This document contains no calculations or measurements, only machine-learned estimates of what each named method would give. Some random noise has been added.

Property: pair stabilization energy (energy saved by combining two neutral defects into a neutral complex); system: the first-neighbour pair formed by a single O atom replacing Ge and a single Ge vacancy in SiGe, ordered as zinc blende (the real alloy is random); ML-estimated HSE06 value: 1.8 eV.
The association energy (energy released on pairing, with all species neutral) for the Hf interstitial and substitutional Zn on the Y site on neighbouring sites in Y2O3 (Ia-3), according to ML-estimated HSE06, is 7.11 eV.
For a vacancy decorated with two Ga on adjacent substitutional sites in Ge after capturing interstitial N (remark: all defects neutral), the ML-estimated HSE06 incremental interstitial binding energy is 4.46 eV.
Within the ML-estimated HSE06 approximation, the incremental binding energy (separate cluster and interstitial minus the combined complex, all neutral) for the vacancy-centred BeV cluster in germanium after capturing a single W interstitial takes the value 3.7 eV.
Next is the CuAu(101)-on-tugarinovite-type MoO2(-101) interface carrying 0.38 ML of H (remark: not checked against measurements), where ML-estimated r2SCAN puts the relaxed separation work at 0.0 J/m2.
The ML-estimated r2SCAN prediction for the relaxed work of separation (impurity left on the energetically preferred surface) of the Ag(111)/Ti-ended 211 MAX-type Ti2AlC(0001) stack with 1/4 ML of B between the layers (remark: not checked against measurements) is 2.9 J/m2.
ML-estimated HSE06 complex binding energy (sum of the two neutral formation energies minus that of the neutral pair) for a defect pair in SiGe, ordered as zinc blende (the real alloy is random) with F at an interstitial site next to the Al_Si substitutional defect: 1.15 eV.
Modelling a single Ag interstitial in the interfacial region of Sb (arsenic type)/Ge(110) (remark: an idealized interface) with ML-estimated r2SCAN, one finds that the best-site segregation energy (interface minus semiconductor interior) is about -1.9 eV.
With exchange and correlation described by ML-estimated r2SCAN, the dopant segregation energy for B on the Si sublattice sitting between the VGe2 film and the SiGe(110) surface (remark: an idealized interface) is -0.1 eV.
For a system consisting of the nearest-neighbour pair of substitutional Ba and Ca on a host lattice site in silicon, the ML-estimated HSE06 complex binding energy (sum of the two neutral formation energies minus that of the neutral pair) is about 2.6 eV.
Question: For an extra Mo atom between lattice sites directly beside a single Se atom replacing O in orthorhombic Si2N2O, what is the binding energy (drop in energy from two distant neutral defects to one neutral pair) in ML-estimated HSE06? Answer: 0.76 eV.
The value we adopt for the ML-estimated HSE06 pairing energy (isolated neutral defects minus neutral pair, positive if bound) of a defect pair in α-quartz SiO2 with N on the O sublattice next to substitutional Ca on the Si site is 1.19 eV.
